Surrogate-model predictions

tetragonal copper dialuminide (110) grown on cubic thorium monotelluride (111); ML-estimated r2SCAN+rVV10; separation work: 2.3 J/m²
cubic Pd<sub>3</sub>Sn(100) grown on cubic rubidium selenide (111); ML-estimated r2SCAN+rVV10 (remark: this method failed a lab check: work of separation); separation work: 0.9 J/m²
cubic lanthanum(111) grown on tantalum nitride (11-20) [P-6m2]; ML-estimated r2SCAN+rVV10; separation work: 3.1 J/m²
cubic ErMg(110) grown on tetragonal Hf<sub>2</sub>Ge(112); ML-estimated r2SCAN+rVV10; separation work: 2.7 J/m²
tetragonal dizirconium silicide (001) grown on orthorhombic chromium sulfide bromide (001); ML-estimated r2SCAN+rVV10 (remark: this method failed a lab check: work of separation); separation work: 0.8 J/m²
cubic TmIn<sub>3</sub>(111) grown on indium monoselenide (0001) [P6<sub>3</sub>/mmc]; ML-estimated r2SCAN+rVV10 (remark: this method failed a lab check: work of separation); separation work: 0.4 J/m²
Fm-3m Cu(111) on I41md NbP(103); ML-estimated r2SCAN+rVV10; separation work: 2.9 J/m²
orthorhombic nickel germanide (001) grown on cubic beryllium selenide (100); ML-estimated r2SCAN+rVV10 (remark: this method failed a lab check: work of separation); separation work: 1.2 J/m²
cubic thorium monotelluride (110) grown on cubic rubidium bromide (110); ML-estimated r2SCAN+rVV10 (remark: this method failed a lab check: work of separation); separation work: 0.6 J/m²
I41/amd Sn(101) on Ibam Ba2ZnSb2(011); ML-estimated r2SCAN+rVV10 (remark: this method failed a lab check: work of separation); separation work: 0.9 J/m²
rhombohedral AgScO<sub>2</sub>(0001) grown on rhombohedral Ba<sub>3</sub>P<sub>2</sub>O<sub>8</sub>(0001); ML-estimated r2SCAN+rVV10; separation work: 1.1 J/m²
monoclinic Co<sub>2</sub>Al<sub>9</sub>(101) grown on monoclinic molybdenum ditelluride (001); ML-estimated r2SCAN+rVV10; separation work: 1.2 J/m²
hexagonal YGa<sub>2</sub>(11-20) grown on cubic palladium(111); ML-estimated r2SCAN+rVV10; separation work: 4.1 J/m²
CuZn(110)–zinc metatitanate (0001) interface; ML-estimated r2SCAN+rVV10 (remark: this method failed a lab check: a work of adhesion's change between two substrates); ideal work of separation (W<sub>sep</sub>): 1 J/m²
tetragonal bismuth oxyselenide (112) grown on tetragonal barium trisulfide (100); ML-estimated r2SCAN+rVV10; separation work: 0.4 J/m²
tungsten(110)–lanthanum oxychloride (001) interface; ML-estimated r2SCAN+rVV10 (remark: this method failed a lab check: a work of adhesion's change between two substrates); ideal work of separation (W<sub>sep</sub>): 0.7 J/m²
cubic SrTl(111) grown on cubic YZn(111); ML-estimated r2SCAN+rVV10; separation work: 1.8 J/m²
tetragonal niobium tetratelluride (110) grown on hexagonal ruthenium(10-10); ML-estimated r2SCAN+rVV10; separation work: 2.4 J/m²
orthorhombic nickel germanide (101) grown on cubic scandium monosulfide (100); ML-estimated r2SCAN+rVV10; separation work: 1.6 J/m²
cubic yttrium phosphide (100) grown on orthorhombic Pd<sub>3</sub>Te<sub>2</sub>(021); ML-estimated r2SCAN+rVV10; separation work: 1.4 J/m²
orthorhombic Cu<sub>3</sub>Al(001) grown on cubic argon(111); ML-estimated r2SCAN+rVV10 (remark: this method failed a lab check: work of separation); separation work: 0.2 J/m²
orthorhombic MgTe<sub>2</sub>O<sub>5</sub>(110) grown on cubic lead selenide (100); ML-estimated r2SCAN+rVV10; separation work: 0.5 J/m²
rhombohedral LiPb(11-20) grown on cubic TaIr<sub>3</sub>(110); ML-estimated r2SCAN+rVV10; separation work: 3.2 J/m²
Cmce CoGe2(110) on P63/mmc Cr2AlC(10-10); ML-estimated r2SCAN+rVV10; separation work: 2.5 J/m²
tetragonal trinickel phosphide (100) grown on tetragonal potassium azide (001); ML-estimated r2SCAN+rVV10 (remark: this method failed a lab check: work of separation); separation work: 0.8 J/m²
tetragonal tungsten disilicide (110) grown on rhombohedral Pt<sub>2</sub>Te<sub>3</sub>(0001); ML-estimated r2SCAN+rVV10; separation work: 1.2 J/m²
cubic aluminum(100) grown on cubic TiTc(111); ML-estimated r2SCAN+rVV10; separation work: 4.9 J/m²
cubic vanadium(110) grown on monoclinic strontium germanate (10-1); ML-estimated r2SCAN+rVV10 (remark: this method failed a lab check: work of separation); separation work: 2.4 J/m²
Fm-3m Al(110) on Pm-3m LaPb3(100); ML-estimated r2SCAN+rVV10; separation work: 1.5 J/m²
cubic LaPt<sub>2</sub>(111) grown on tetragonal scandium vanadate (101); ML-estimated r2SCAN+rVV10 (remark: this method failed a lab check: work of separation); separation work: 1.9 J/m²
Pa-3 SrN2O6(100) on Pm-3m PbTiO3(100); ML-estimated r2SCAN+rVV10; separation work: 0.6 J/m²
Fe(110) on TaN-ended TaN(10−11) (tungsten carbide structure); ML-estimated r2SCAN+rVV10 (remark: this method has passed no lab check, and failed one on pairs that react); ideal work of separation (W<sub>sep</sub>): 4.2 J/m²